Within ML-DFT (r2SCAN), nickel containing dissolved osmium at 400 kelvin is found to have a grain-boundary segregation free energy ΔG_seg of -0.17 eV.
Within ML-DFT (r2SCAN), monoclinic CaSiN2 (calcium silicon nitride) [P2_1/c, #14] (remark: without LO-TO splitting) is found to have a maximum zone-center phonon frequency (no LO-TO splitting) of 1028 cm⁻¹.
RuAl(110) on LiCl(110) (rock salt structure) was studied in ML-r2SCAN+rVV10 with HSE06 band edges, where its φ_Bn equals 3.60 eV.
cubic NaNiF3 (sodium nickel fluoride) [Pm-3m, #221] (temp. 300 K) was studied in ML-r2SCAN+U, where its lattice thermal conductivity κ_l in the absence of isotopic disorder equals 2.78 W m⁻¹ K⁻¹.
Within ML-DFT (r2SCAN), the beryllium–titanium anti-site defect pair in monoclinic BeTi4Se8 [C2/m, #12] (charge: 0) is found to have a defect formation energy E_form of a closely spaced antisite pair of 1.10 eV.
A neutral Au monovacancy (VAu) in tetragonal Mg6AuSn [P4/mmm, #123] (gold-rich environment) was studied in ML-DFT (r2SCAN), where its formation energy equals 2.37 eV.
Within ML-hybrid DFT (HSE06), the (001) surface of Sr3MnSb2O9 [C2/c] (from the bulk band edges) is found to have an ionization potential of 4.04 eV.
TiAl/SiGe(110) was studied in ML-DFT (r2SCAN), where its specific interfacial energy equals 0.36 J/m².
single-layer SnS2 on a Zn(0001) electrode was studied in ML-r2SCAN+rVV10 with HSE06 band edges (remark: this method failed a lab check), where its φ_Bn equals 0.16 eV.
Within ML-DFT (r2SCAN), the (1 1 1) tetragonal La2Y2Ge2O surface [I4/mmm, #139] is found to have a γ_surf of 1.05 J/m².
glassy PbO-MgO-SiO2 (molar ratio 53:36:11) was studied in ML-r2SCAN+rVV10 (remark: a learned potential made the glass), where its density equals 6.55 g/cc.
the (1 0 0) tetragonal Pb4O7 surface [P4_2/m, #84] was studied in ML-DFT (r2SCAN), where its ionization potential equals 6.16 eV.
Within ML-HSE06 on a learned potential's paths, V_Mg migration in hexagonal ordered Mg0.5Zn0.5O [P6_3/mmc, #194] (ion charge: 2, path: the easiest) is found to have a migration energy barrier of 1.32 eV.
Within ML-DFT (r2SCAN), monoclinic Nb2CuPt3Rh6 [P2_1/m, #11] is found to have a bulk modulus B_0 of 261 GPa.
rhombohedral Ag3PtF7 [R3m, #160] was studied in ML-hybrid DFT (HSE06), where its estimated band gap equals 2.95 eV.
Within ML-r2SCAN+rVV10 on a learned potential's paths, Se migration by the vacancy mechanism in FePdAs2Se2 [P21] (charge: -2, path: the easiest) is found to have a migration energy barrier of 2.02 eV.